Q: What does ML-r2SCAN give for SnHgAs2Br3 (I4/m)?
A: The r2SCAN-calculated ε_inf is 7.23.

Q: What does ML-r2SCAN+U give for Ca2Cu(NbO4)2 (P-1)?
A: The shear modulus G is 47.0 GPa.

Task: estimate the ML model of a dielectric-dependent hybrid+SOC result for PbSn0.25Ti0.75O3/KTaO3, (001) orientation, at the in-plane lattice constant of Ba0.5Sr0.5TiO3 (remark: this method failed a lab check).
Answer: conduction-band offset (KTaO3 minus PbSn0.25Ti0.75O3) 0.22 eV

Q: What does ML-r2SCAN give for Ca4SiPPt16 (P-1)?
A: The plasma frequency is 3.02 eV.

Q: What does ML-r2SCAN give for ordered Mg0.5Zn0.5Pd3 (P4/mmm)?
A: The plasma frequency is 5.58 eV.

Task: estimate the ML-r2SCAN+rVV10 result for Bi2InS4 (R-3m).
Answer: plasma frequency 2.53 eV

Task: estimate the ML-r2SCAN+rVV10 result for amorphous Ti78Si12Y10 oxide (remark: a learned potential made the glass).
Answer: Young's modulus 115 GPa

Q: What does ML-HSE06 give for KV3[BP2O8(OH)2]2·2H2O (C2/m)?
A: The estimated energy gap is 3.24 eV.